Estimates for ideal, clean interfaces

titanium disilicide (111) [Fddd] covered by tetragonal titanium trialuminide (101)
functional: ML-estimated r2SCAN+rVV10
work of separation: 3.09 J/m²

trigonal discandium carbide (0001) covered by cubic titanium nitride (100)
functional: ML-estimated r2SCAN+rVV10
work of separation: 2.39 J/m²

cubic ytterbium(111) covered by α-Ga(100)
functional: ML-estimated r2SCAN+rVV10
work of separation: 2.07 J/m²

tetragonal InGaP2(112) [zincblende (110)] covered by cubic cesium chloride (110)
functional: ML-estimated r2SCAN+rVV10
work of separation: 0.39 J/m²

hexagonal tantalum diboride (10-11) covered by hexagonal cobalt(0001)
functional: ML-estimated r2SCAN+rVV10
work of separation: 4.25 J/m²

B2 HoMg(110) covered by hexagonal lanthanum(0001)
functional: ML-estimated r2SCAN+rVV10
work of separation: 1.78 J/m²

D03 triiron aluminide (111) covered by orthorhombic dimolybdenum carbide (101)
functional: ML-estimated r2SCAN+rVV10
work of separation: 4.76 J/m²

cubic germanium(100) covered by tetragonal TiAlN2(001) [rock salt (100)]
functional: ML-estimated r2SCAN+rVV10
remark: this method failed a lab check: work of separation
work of separation: 2.14 J/m²

γ′-Cu3Al(001) covered by cubic iron(110)
functional: ML-estimated r2SCAN+rVV10
work of separation: 3.44 J/m²

tetragonal Ba2ZrO4(001) covered by orthorhombic diniobium carbide (201)
functional: ML-estimated r2SCAN+rVV10
remark: this method failed a lab check: work of separation
work of separation: 1.17 J/m²

P63/mmc Nb2GaC(0001) on Pm-3m VRh3(111)
functional: ML-estimated r2SCAN+rVV10
work of separation: 5.51 J/m²

Pm-3m Fe4N(111) on I4/mmm Sr2ZnN2(001)
functional: ML-estimated r2SCAN+rVV10
remark: this method failed a lab check: work of separation
work of separation: 1.69 J/m²

hexagonal tungsten diselenide (0001) covered by rock-salt PaAs(100)
functional: ML-estimated r2SCAN+rVV10
remark: this method failed a lab check: work of separation
work of separation: 0.53 J/m²

Fm-3m Cu(111) on P6/mmm LaGa2(10-12)
functional: ML-estimated r2SCAN+rVV10
work of separation: 2.26 J/m²

hexagonal sodium arsenide (0001) covered by NaTl-type LiGa(111)
functional: ML-estimated r2SCAN+rVV10
remark: this method failed a lab check: work of separation
work of separation: 0.68 J/m²

cubic ruthenium disulfide (100) covered by tetragonal praseodymium oxyiodide (001)
functional: ML-estimated r2SCAN+rVV10
work of separation: 0.49 J/m²